{"compound": "Hf2ReTcC4", "space_group": "F-43m", "method": "ML-r²SCAN", "estimated band gap [eV]": 0.00}
{"compound": "MoIr6Si5", "space_group": "Cmmm, No. 65", "method": "ML-r²SCAN", "formation energy [eV/atom]": -0.57}
{"compound": "Ru7IrO16", "space_group": "Immm, No. 71", "system": "iridium–ruthenium anti-site defect pair, charge: 0", "method": "ML-r²SCAN", "energy to exchange two nearby atoms [eV]": -0.05}
{"compound": "amorphous lanthanum zirconium hafnium oxynitride (La0.5Zr0.31Hf0.19O0.803N0.631)", "method": "ML-r2SCAN with HSE06's shift", "remark": "a learned potential made the glass; this method failed a lab check", "estimated Tauc gap [eV]": 3.10}
{"compound": "CaMg4Ag5", "space_group": "P4/mmm, No. 123", "method": "ML-r²SCAN", "plasma frequency [eV]": 7.03}
{"compound": "Ti2YSb", "space_group": "P21/m, No. 11", "method": "ML-GGA-PBEsol", "phonon-limited resistivity at 300 K [μΩ cm]": 112}
{"compound": "Co7Se4 (001) surface", "space_group": "P21212, No. 18", "method": "ML-RPBE", "adsorption energy of O by RPBE [eV]": 1.46}
{"compound": "GaNiSe homobilayer", "method": "ML-r2SCAN+rVV10", "remark": "this method failed a lab check", "work of separation [J/m²]": 0.373}